Estimates from a network trained on simulations for materials that may not exist (not first-principles results)

[ML-r2SCAN] InLiAs₄S₈ (space group C2): longitudinal piezoelectric g constant maximised over direction = 143 mV m/N